ML estimates for known or invented materials (not calculations)

At the ML-r2SCAN level, monoclinic FeGeLiN₂ [C2/m] shows a ΔH_f of -0.2 eV/atom.
According to ML-r2SCAN+rVV10, rhombohedral HgO₇Zn₆ [R3] has a ΔH_f of -1.4 eV/atom.
According to ML-r2SCAN, triclinic BLa₃O₆ [P1] has an ε_∞ of 3.9.
According to ML-HSE06 + SOC, the AlP/ZnSe₁₋ₓTeₓ (x = 0.0625) heterojunction, (110) orientation, at the in-plane lattice constant of AlP (remark: this method failed a lab check) has a conduction-band offset (ZnSe₀.₉₃₇₅Te₀.₀₆₂₅ minus AlP) of 0.3 eV.
According to ML-RPBE, the orthorhombic Ga₂Sb₅Sn₂Sr (001) surface [P222₁] has an adsorption energy of atomic hydrogen at the GGA-RPBE level of 0.0 eV.
According to ML-r2SCAN+rVV10, monoclinic Ge₄MnO₅ [Pm] has a ΔH_f of -1.4 eV/atom.
At the ML model of the study of a defect (r2SCAN, against HSE06's band edges) level, Hᵢ in monoclinic N₃Na₃Re [P2₁/c] (remark: further charges may be stable) shows a ΔH_f of the defect at E_F = E_VBM + E_g/2 in its most favorable growth limit of 1.3 eV.
At the ML-r2SCAN+rVV10 level, Ba3Bi2Se6 [C2/m] shows a ΔH_f of -1.5 eV/atom.